Rough figures, taken from calculations and perturbed at random.

As for the F_O-Ge_Y complex in cubic yttrium sesquioxide (Ia-3), the pair binding energy (isolated defects minus complex) for Fermi level at the host's own trapped hole's level with approximate HSE06 comes out at about 0.3 eV.
For the O_N-Si_B complex in boron nitride (F-43m), approximate HSE06 gives the pair binding energy (isolated defects minus complex) for O_N′ + Si_B• -> (O_N-Si_B)× as 1.76 eV.
In approximate HSE06, the pair binding energy (isolated defects minus complex) for n-type limit, E_F = E_c associated with the Na_Sn-Na_Sn complex in alpha-tin(II) oxide (P4/nmm) is -0.28 eV.
The table lists the approximate r²SCAN pair binding energy (isolated defects minus complex) for C_Ga• + Mn_Ga• -> (C_Ga-Mn_Ga)•• for the C_Ga-Mn_Ga complex in gallium mononitride as about 0.14 eV.
Here the pair binding energy (isolated defects minus complex) for n-type limit, E_F = E_c for the In_Ga-Li_Ga complex in gallium mononitride is given by approximate HSE06 as 0.33 eV.
The approximate HSE06 result for the pair binding energy (isolated defects minus complex) for Al_Si• + N_O• -> (Al_Si-N_O)•• of Al on Si's site next to N on O's site in alpha-quartz SiO2 (P3221) (remark: the host may rearrange around Al_Si–N_O(+2)) is about 2.44 eV.
For the P_Si-H_i complex in beta-trisilicon tetranitride (P63/m), the pair binding energy (isolated defects minus complex) for P_Si• + H_i• -> (P_Si-H_i)•• at the approximate PBE0 level of theory is -0.6 eV.
For the Va_O-Va_Zr complex in zirconium(IV) silicate (I41/amd), we find the approximate r²SCAN pair binding energy (isolated defects minus complex) for Va_O•• + Va_Zr′′ -> (Va_O-Va_Zr)× to be about 2.83 eV.
Question: For the Ge_Al-Si_Al complex in sapphire (aluminum(III) oxide), what is the pair binding energy (isolated defects minus complex) for Ge_Al′ + Si_Al′ -> (Ge_Al-Si_Al)′′ in approximate HSE06? Answer: about 1.18 eV.
For the pair binding energy (isolated defects minus complex) for F_O× + Si_Hf′′ -> (F_O-Si_Hf)′′ for the F_O-Si_Hf complex in hafnium zirconate (Pc, an ordered alloy) (remark: some electrons of F_O–Si_Hf(-2) may be the host's own; some electrons of Si_Hf(-2) may be the host's own), the approximate r²SCAN value is about 0.9 eV.
Turning to Ti on Hf's site next to interstitial F in monoclinic HfO2 (P21/c) (remark: Ti_Hf–F_i can rearrange into a lower defect; F_i can rearrange into a lower defect), the approximate HSE06 pair binding energy (isolated defects minus complex) for Ti_Hf′′ + F_i′ -> (Ti_Hf-F_i)′′′ amounts to -0.32 eV.
Note on the Va_B-Va_N complex in h-boron nitride (P63/mmc) (remark: v_B can rearrange into a lower defect): pair binding energy (isolated defects minus complex) for Va_B′ + Va_N× -> (Va_B-Va_N)′ with approximate r²SCAN is 5.5 eV.
With exchange and correlation described by approximate HSE06, the pair binding energy (isolated defects minus complex) for Zn_Al• + Zr_Al• -> (Zn_Al-Zr_Al)•• for the Zn_Al-Zr_Al complex in alpha-aluminum(III) oxide (R-3c) is 0.16 eV.
[approximate HSE06] The pair binding energy (isolated defects minus complex) for p-type limit, E_F = E_v for the C_P-Mg_In complex in indium monophosphide (remark: the host may rearrange around C_P–Mg_In(+2)) is about 0.3 eV.
Approximate r²SCAN puts the pair binding energy (isolated defects minus complex) for Va_As• + Va_Ga′ -> (Va_As-Va_Ga)× for a vacancy of As next to a vacancy of Ga in CuAu-I ordered InGaAs2 (P-4m2, an ordered alloy) (remark: v_Ga can rearrange into a lower defect) at about 1.96 eV.
The pair binding energy (isolated defects minus complex) for S_N• + Va_N× -> (S_N-Va_N)• obtained with approximate HSE06 for the S_N-Va_N complex in aluminium nitride is about 0.67 eV.
